Machine-learning estimates, not calculations

We ran ML-predicted HSE06 on Be on C's site next to interstitial F in C in Fd-3m and found that its binding energy (positive if they attract) (between neutral defects) is 3.58 eV.
We ran surrogate HSE06 on O_Al-Zn_Al in alpha-alumina in R-3c and found that its binding energy (positive if they attract) (O_Al(-3) + Zn_Al(-1) → O_Al–Zn_Al(-4)) is -0.53 eV.
We ran ML-estimated HSE06 on Ag_Ga-V_Ga in alpha-gallium nitride and found that its binding energy (positive if they attract) (Ag_Ga(-2) + v_Ga(-2) → Ag_Ga–v_Ga(-4)) is -1.09 eV.
When Al_Si-K_i in 4H-silicon carbide in P63mc is calculated with ML-estimated HSE06, the binding energy (positive if they attract) (between neutral defects) is 3.63 eV.
We ran ML-estimated HSE06 on O on S's site next to interstitial Cu in 2H-MoS2 in P63/mmc and found that its binding energy (positive if they attract) (between neutral defects) is 0.23 eV.
We ran ML-predicted HSE06 on Al on Ti's site next to Ca on Ti's site in rutile TiO2 in P42/mnm and found that its binding energy (positive if they attract) (Al_Ti(-1) + Ca_Ti(-2) → Al_Ti–Ca_Ti(-3)) is -0.04 eV.
We ran ML-HSE06 on Ca_Hf-Mn_Hf in monoclinic hafnium oxide and found that its binding energy (positive if they attract) (Ca_Hf(-2) + Mn_Hf(-3) → Ca_Hf–Mn_Hf(-5)) is -1.19 eV.
When Al_In-Mo_In in bixbyite indium oxide in Ia-3 is calculated with ML-HSE06, the binding energy (positive if they attract) (Fermi level at the conduction band's bottom) is 0.01 eV.
We ran ML-estimated HSE06 on Co_Si-In_Si in diamond cubic silicon and found that its binding energy (positive if they attract) (Co_Si(0) + In_Si(-1) → Co_Si–In_Si(-1)) is 0.39 eV.
We ran surrogate HSE06 on As on In's site next to a vacancy of P in zinc-blende InP in F-43m and found that its binding energy (positive if they attract) (As_In(0) + v_P(-1) → As_In–v_P(-1)) is 1.08 eV.
When Be on Si's site next to interstitial Li in alpha-quartz SiO2 in P3221 is calculated with surrogate HSE06, the binding energy (positive if they attract) (Be_Si(-2) + Li_i(+1) → Be_Si–Li_i(-1)) is 3.12 eV.
When Fe_Hf-Sc_Hf in ordered Hf0.5Zr0.5O2 in Pc (atomically ordered alloy) is calculated with ML-predicted HSE06, the binding energy (positive if they attract) (Fe_Hf(-1) + Sc_Hf(-1) → Fe_Hf–Sc_Hf(-2)) is -0.11 eV.
We ran surrogate HSE06 on Y on Ga's site next to interstitial Cu in β-Ga2O3 in C2/m and found that its binding energy (positive if they attract) (between neutral defects) is 0.15 eV.
When C_O-Na_Zr in monoclinic zirconia is calculated with ML-HSE06, the binding energy (positive if they attract) (C_O(+3) + Na_Zr(-3) → C_O–Na_Zr(0)) is 2.82 eV.
We ran ML-estimated HSE06 on a pair made of a substitutional Sn impurity and a substitutional vanadium impurity in α-germanium and found that its binding energy (positive if they attract) (Sn_Ge(0) + vanadium_Ge(+1) → Sn_Ge–vanadium_Ge(+1)) is 0.17 eV.